Approximate values from a learned model (not calculations):

* amorphous Si0.43Ba0.39Ge0.18O1.29N0.21: ML-r²SCAN+rVV10 (remark: a learned potential made the glass) E 59 GPa